## TlF3 in Fd-3m, no. 227
ML-r²SCAN results
h⁺ polaron eff. mass: 15.9 mₑ